# Machine-learning estimates for known or invented materials

ML-r2SCAN with HSE06 band edges run on BaMgF4 in Cmc2_1, no. 36, S replacing F, at the allowed chemical potentials that minimize its formation energy (remark: further charges may be stable) finished: energy of formation for net charge +1 with the electron chemical potential at the VBM = -0.66 eV
ML-r2SCAN with HSE06 band edges run on Cs2LiGa3F12 in I2_13, no. 199, O replacing F, at the allowed chemical potentials that minimize its formation energy (remark: further charges may be stable) finished: energy of formation for net charge +1 with the electron chemical potential at the VBM = -0.01 eV
ML-r2SCAN+rVV10 with HSE06 band edges run on Mg2SnSiAs4 in I-4, no. 82, O replacing As, at the allowed chemical potentials that minimize its formation energy (remark: further charges may be stable) finished: energy of formation for net charge +1 with the electron chemical potential at the VBM = 1.91 eV
ML-r2SCAN with HSE06 band edges run on ZnSe in F-43m, no. 216, native Se interstitial, at the allowed chemical potentials that minimize its formation energy (remark: further charges may be stable) finished: energy of formation for net charge +1 with the electron chemical potential at the VBM = 2.03 eV